Surrogate-model predictions

When the 1NN complex of a single H interstitial with the Fe interstitial in wurtzite GaN is calculated with surrogate HSE06 (remark: shallow levels aren't counted), the +1/0 level, VBM-referenced is 2.36 eV.

When the Cd_W substitutional defect paired with Ga substituting for Se at nearest-neighbour distance in 2H-WSe2 is calculated with ML-estimated HSE06, the Fermi-level-dependent binding energy at the conduction band's bottom is -0.68 eV.

When the B_Si-Cr_i pair in β-Si3N4 is calculated with ML-predicted HSE06 (remark: shallow levels aren't counted), the 0/-1 level, VBM-referenced is 4.34 eV.

When the +2 state of Cu in interstitial configuration in SiC (4H) is calculated with ML-estimated HSE06, the activation energy for migration is 1.69 eV.

We ran ML-r2SCAN on diffusing Pd interstitials with charge 0 in LaAlO3 (rhombohedral) and found that its activation energy for migration is 1.06 eV.

We ran ML-estimated HSE06 on Ag on C's site next to interstitial H in diamond (remark: shallow levels aren't counted) and found that its energy of the -1/-2 transition below the conduction band bottom is 1.91 eV.

We ran ML-HSE06 on substitutional I on the As site adjacent to O on the As sublattice in zinc-blende GaAs and found that its association energy for I_As(+2) + O_As(-1) → I_As–O_As(+1) is 1.17 eV.

We ran ML-predicted HSE06 on the first-neighbour pair formed by a single Mn interstitial and Lu on the Hf sublattice in monoclinic HfO2 (remark: shallow levels aren't counted) and found that its E(+3/+2) − E_VBM is 1.69 eV.

We ran ML-estimated HSE06 on P occupying one O site immediately neighbouring Ag at a site normally held by Zn in wurtzite ZnO (remark: shallow levels aren't counted) and found that its (0/-1) level measured from the valence band maximum is 1.81 eV.

When a nearest-neighbor pair of a vacancy on the tin site and strontium in place of one tin atom in rutile SnO2 (P42/mnm) is calculated with estimated HSE06, the association energy for Sr_Sn(-1) + v_Sn(0) → Sr_Sn–v_Sn(-1) is 2.33 eV.

We ran ML-predicted HSE06 on La on Mo's site next to Nb on Mo's site in 2H-MoS2 (P63/mmc) and found that its binding energy with pair and constituents neutral is 0.56 eV.

We ran ML-estimated HSE06 on the Cu_Ca-N_i complex in fluorite CaF2 (remark: shallow levels aren't counted) and found that its E(0/-1) − E_VBM is 4.37 eV.

We ran surrogate HSE06 on the S_N-Sn_Al pair in 2H-AlN and found that its binding energy at E_F = the valence band's top is -0.8 eV.

We ran ML-estimated HSE06 on a single N interstitial and As on the O sublattice side by side in α-Al2O3 (R-3c) and found that its energy lowering upon pairing, As_O(+1) + N_i(+1) → As_O–N_i(+2) is 1.84 eV.

We ran ML-predicted HSE06 on a complex of substitutional Hf on the O sublattice and a K_Hf substitution in zircon-type HfSiO4 (remark: shallow levels aren't counted) and found that its location of ε(+1/-1) above the valence band edge is 3.69 eV.

When Y on Zr's site next to interstitial Mn in ZrSiO4 (I41/amd) is calculated with ML-HSE06 (remark: shallow levels aren't counted), the energy of the 0/-1 transition below the conduction band bottom is 1.68 eV.

We ran estimated HSE06 on a Cu_i interstitial next to interstitial oxygen in α-quartz SiO2 and found that its stabilization energy of the pair in Cu_i(+2) + O_i(0) → Cu_i–O_i(+2) is 0.51 eV.

We ran ML-HSE06 on the Nb-on-La substitution as a nearest neighbour of the La vacancy in A-La2O3 (remark: shallow levels aren't counted) and found that its transition level above valence band (-3/-4) is 5.29 eV.

We ran ML-predicted HSE06 on interstitial Hf diffusion in CdTe (F-43m) (zinc-blende, charge +4) and found that its migration energy is 1.53 eV.

When Mo migration by the interstitial mechanism in WS2 (P63/mmc) (bulk 2H, charge +4) is calculated with surrogate r2SCAN, the migration energy is 1.39 eV.

When the Al_Mg-Ge_Mg complex in rock-salt MgO is calculated with ML-HSE06 (remark: shallow levels aren't counted), the +1/-1 ionization level above the VBM is 5.58 eV.

We ran estimated HSE06 on Sn on Ge's site next to interstitial Mn in zinc-blende SiGe (F-43m) (an ordered alloy) and found that its energy released by the reaction Sn_Ge(0) + Mn_i(+1) → Sn_Ge–Mn_i(+1) is 0.17 eV.

We ran ML-estimated HSE06 on In on Zr's site next to Li on Hf's site in HfZrO4 (Pc) (an ordered alloy) (remark: shallow levels aren't counted) and found that its transition level above valence band (+1/0) is 0.58 eV.

We ran ML-predicted HSE06 on a complex of a vacancy on the In site and an extra, interstitial Ni atom in bixbyite In2O3 (Ia-3) (remark: shallow levels aren't counted) and found that its transition level below conduction band (+2/+1) is 1.57 eV.